Calculated results with some random noise added

With approximate HSE06, we obtain for a Cl substitutional on C paired with a vanadium substitutional on Si in 4H-SiC (P6_3mc, hexagonal) a (+/0) CTL above the VBM of 3.28 eV.
Calculations on a Si-on-N antisite paired with a N-site vacancy in beta-Si3N4 with approximate HSE06 yield a (2−/3−) CTL above the VBM of 4.87 eV.
With approximate HSE06, we obtain for a Hf substitutional on Ga paired with an O-site vacancy in monoclinic Ga2O3 (remark: at or just beyond a band edge in HSE06) a (+/0) CTL above the VBM of 4.23 eV.
With approximate HSE06, we obtain for a Sc substitutional on Hf paired with a Si substitutional on Hf in monoclinic HfZrO4 (hafnium zirconium oxide) (Pc, monoclinic) (ordered alloy) (remark: the host may rearrange around Sc_Hf–Si_Hf(+1)) a (+/0) CTL above the VBM of 0.3 eV.
Calculations on a Si-on-Hf antisite paired with a Ti substitutional on Hf in zircon-type HfSiO4 with approximate HSE06 yield a (−/2−) CTL above the VBM of 5.67 eV.
Calculations on a La substitutional on Hf paired with the H interstitial in baddeleyite-type HfO2 with approximate HSE06 yield a (+/0) CTL above the VBM of 0.59 eV.
With approximate HSE06, we obtain for a substitutional Pt dopant paired with a substitutional Zn dopant in diamond cubic Si (Fd-3m, cubic) (remark: at or just beyond a band edge in HSE06) a (−/2−) CTL above the VBM of 1.48 eV.
Calculations on a Zr substitutional on Al paired with a N-site vacancy in w-AlN with approximate HSE06 yield a (−/2−) CTL above the VBM of 4.79 eV.
With approximate HSE06, we obtain for a Cu substitutional on Zn paired with a Zn self-interstitial in wurtzite ZnO (P6_3mc, hexagonal) (remark: Cu_Zn–Zn_i(+2) has rearranged away from the named sites) a (2+/+) CTL above the VBM of 0.91 eV.
With approximate HSE06, we obtain for a Hf substitutional on Al paired with a Mg substitutional on Al in theta-Al2O3 a (0/−) CTL above the VBM of 6.22 eV.
With approximate HSE06, we obtain for a Hf substitutional on La in A-La2O3 a (+/−) CTL above the VBM of 4.97 eV.
With approximate HSE06, we obtain for an O self-interstitial paired with an O self-interstitial in baddeleyite (ZrO2) (remark: O_i–O_i(0) is lower with its parts further apart) a (+/0) CTL above the VBM of 1.17 eV.
Calculations on a substitutional Mg dopant paired with a C self-interstitial in cubic diamond (C) with approximate HSE06 (remark: Mg_C–C_i(+2) has rearranged away from the named sites; Mg_C–C_i(+1) has rearranged away from the named sites) yield a (2+/+) CTL above the VBM of 2.16 eV.